Calculated results with some random noise added

## zincblende ZnTe, migration of the Cl interstitial, q=-1
approximate r²SCAN results
migration barrier (in all three dimensions): 0.81 eV